film of bcc lithium (110) on perovskite calcium stannate (001), fit 3 by ML-r2SCAN+rVV10 (remark: this method failed a lab check) → work of interfacial separation 2.9 J/m2
P63/mmc Ti(10-10) on C2/c Pd5B2(100) by ML-r2SCAN+rVV10 (remark: this method failed a lab check) → work of interfacial separation 4.7 J/m2
film of orthorhombic cobalt sulfarsenide (100) on perovskite gadolinium scandate (100) by ML-r2SCAN+rVV10 (remark: this method failed a lab check) → work of interfacial separation 1.3 J/m2
film of cubic sodium fluoride (100) on orthorhombic gold(III) oxide (110) by ML-r2SCAN+rVV10 (remark: this method failed a lab check) → work of interfacial separation 0.7 J/m2
film of tetragonal lanthanum oxyfluoride (001) on tin selenide (010) [Cmcm] by ML-r2SCAN+rVV10 (remark: this method failed a lab check) → work of interfacial separation 0.5 J/m2
film of fluorite-type nickel disilicide (110) on tetragonal copper gallium diselenide (110) by ML-r2SCAN+rVV10 (remark: this method failed a lab check) → work of interfacial separation 1.1 J/m2
Pnma GeS(100) on I41/amd SrCu2O2(100) by ML-r2SCAN+rVV10 (remark: this method failed a lab check) → work of interfacial separation 0.8 J/m2
Fd-3m Ti2C(100) on Cmc21 Zn2PN3(100) by ML-r2SCAN+rVV10 (remark: this method failed a lab check) → work of interfacial separation 3.0 J/m2
Fm-3m Ir(100) on Pm-3m ScPd3(100) by ML-r2SCAN+rVV10 (remark: this method failed a lab check) → work of interfacial separation 5.2 J/m2
film of hexagonal palladium monotelluride (101̄0) on tetragonal AgLaOS (001) by ML-r2SCAN+rVV10 (remark: this method failed a lab check) → work of interfacial separation 1.0 J/m2
P42/m PdS(110) on Fm-3m Cu(100) by ML-r2SCAN+rVV10 (remark: this method failed a lab check) → work of interfacial separation 2.1 J/m2
P4/mmm Ba2Nb5O9(001) on Pnma CsPbBr3(010) by ML-r2SCAN+rVV10 (remark: this method failed a lab check) → work of interfacial separation 0.9 J/m2